Task: estimate the ML-r²SCAN result for CGa3KN2 (Amm2).
Answer: total magnetic moment per atom 0.000 Bohr magnetons per atom